Output of a DFT surrogate for materials that may not exist (not first-principles results)

* triclinic Cr4Y4N3O9 [#2]: ML-PBE0 estimated band gap 1.9 eV
* Cu4AsPSe8 [P2]: ML-HSE06 estimated band gap 0.6 eV
* hexagonal B3H10Au2F15 [#173]: ML-evGW0 estimated band gap 7.4 eV
* tetragonal Be8SiC5 [#115]: ML-HSE06+D3 estimated band gap 1.6 eV
* rhombohedral lithium magnesium germanate (Li2MgGeO4) [#148]: ML-HSE06 estimated band gap 5.7 eV
* hexagonal Zn4Hg3Se7 [#173]: ML-GW (G0W0@r2SCAN) estimated band gap 1.2 eV
* Y2ZrO5 [Pnma]: ML-HSE06 estimated band gap 4.9 eV
* triclinic AuBiBr6 [#2]: ML-HSE06 estimated band gap 2.0 eV